Surrogate-model predictions

{"formula": "Sn(100) on KTaO3(110) (cubic perovskite structure)", "xc": "estimated r²SCAN+rVV10", "remark": "this method failed a lab check: a work of adhesion's change between two substrates", "separation work [J/m2]": 0.56}
{"formula": "hexagonal TiB2(10-11)/double perovskite Ca3WO6(10-1)", "xc": "estimated r²SCAN+rVV10", "remark": "this method failed a lab check: work of separation", "ideal work of separation (W_sep) [J/m2]": 2.04}